Surrogate-model predictions

surrogate r2SCAN run on SiC, C-site O with an adjacent C vacancy in charge state 0, 3C finished: migration barrier = 3.98 eV
surrogate HSE06 run on LaAlO3 (R-3c), Be on interstitial sites with charge +2, rhombohedral finished: rate-limiting migration barrier = 1.32 eV
estimated HSE06 run on hexagonal La2O3, vacancy-assisted Se on O sites (with V_O) with charge 0 finished: kinetic barrier to long-range diffusion = 3.07 eV
estimated r2SCAN run on monoclinic ZrO2, -5 state of B_Zr + V_Zr complex finished: migration enthalpy = 2.24 eV
ML-estimated r2SCAN run on rhombohedral YOF, interstitial Na with charge +1 finished: hopping barrier for long-range diffusion = 1.97 eV
estimated DFT (r2SCAN) run on ordered zincblende SiGe (F-43m), vanadium interstitial migration, charge state -1 finished: migration barrier = 1.21 eV
estimated r2SCAN run on bulk 2H-WSe2, +2 state of Ru(i) finished: migration barrier = 1.53 eV
surrogate HSE06 run on zinc-blende GaP, interstitially diffusing Ca, q = +2 finished: kinetic barrier to long-range diffusion = 1.49 eV
ML-estimated r2SCAN run on LiTaO3 (R3c), interstitial W atom carrying total charge +4, rhombohedral finished: hopping barrier for long-range diffusion = 2.88 eV
ML-HSE06 run on Ga2O3 (C2/m), Ta_Ga + V_Ga complex with charge -1, β-phase finished: migration energy = 2.8 eV
ML-r2SCAN run on CdTe (F-43m), interstitial Se atom, q = +1, zinc-blende finished: diffusion barrier = 0.59 eV
ML-r2SCAN run on TiSi2, Au on the Ti site paired with a Ti vacancy, C54 finished: diffusion barrier = 4.7 eV
surrogate r2SCAN run on ZnSe (F-43m), niobium migration by the vacancy mechanism, zinc-blende, on Zn's site, paired with a vacancy of Zn, charge 0 finished: migration barrier = 1.67 eV
ML-predicted r2SCAN run on Al2O3 (C2/m), niobium hopping via vacancies, θ-phase, on Al's site, paired with a vacancy of Al, charge -1 finished: long-range migration barrier = 2.86 eV
estimated HSE06 run on Y3Al5O12, Mo interstitial in charge state +1, garnet finished: migration barrier = 1.13 eV
ML-estimated r2SCAN run on AlAs (F-43m), B(i)^+3, zinc-blende finished: long-range migration barrier = 0.79 eV
ML-r2SCAN run on Cu2O (Pn-3m), Sb migration by the interstitial mechanism, cuprite, charge +5 finished: migration barrier = 1.6 eV
estimated r2SCAN run on Ge, +3 state of Mn interstitial, diamond-cubic finished: migration barrier = 0.62 eV
ML-HSE06 run on GeO2 (P42/mnm), Y migration by the interstitial mechanism, rutile, charge +3 finished: migration barrier = 1.27 eV
surrogate r2SCAN run on monoclinic HfO2, diffusing Cd interstitials, q = +1 finished: rate-limiting migration barrier = 2.32 eV
surrogate r2SCAN run on α-quartz SiO2, Fe interstitial, q = 0 finished: migration enthalpy = 0.25 eV
surrogate r2SCAN run on TaC, vacancy-mediated Si_Ta (V_Ta partner), rock-salt finished: kinetic barrier to long-range diffusion = 4.78 eV
ML-HSE06 run on SnO2 (P42/mnm), iron migration by the interstitial mechanism, rutile, charge 0 finished: activation energy for migration = 0.34 eV
ML-estimated r2SCAN run on rock-salt TiN, Ga substituting N and migrating via a N vacancy finished: activation energy for migration = 4.34 eV